Neural-network predictions for possibly hypothetical materials:

| Compound | Space group | Case | Method | Remark | Result |
|---|---|---|---|---|---|
| Ti2W2YGe3 | Cmcm | - | ML-DFT-r2SCAN | - | ΔHf -0.51 eV atom⁻¹ |
| Cs2PtCl4 | P4/mmm | - | ML-r2SCAN+rVV10 | - | hole effective mass mh* 10.1 m₀ |
| Ba4CaMgB4O12 | P-1 | - | ML-DFT-HSE06 | - | predicted band gap 6.22 eV |
| cobalt-phosphorus metallic glass (74 at.% Co and 26 at.% P) | - | - | ML-DFT-r2SCAN | a learned potential made the glass | energy of formation from the elements -0.17 eV atom⁻¹ |
| Ag3RhHfO5 | Pc | oxygen self-interstitial (O_i), at the chemical potential limit most favorable to the defect | ML-r2SCAN with HSE06 band edges | further charges may be stable | defect formation energy E^f for a mid-gap Fermi level 1.52 eV |
| MnMoSeO6 | P21212 | - | ML-r2SCAN+U | without LO-TO splitting | top zone-centre optical mode 979 cm^-1 |
| zirconium(IV) carbonate | P42/nmc | - | ML-r2SCAN+U | - | average linear thermal expansion coefficient at 300 K 5.1 ppm/K |
| Sc2Te2Se | R-3m | - | ML-optB86b-vdW | - | ΔHf -1.40 eV atom⁻¹ |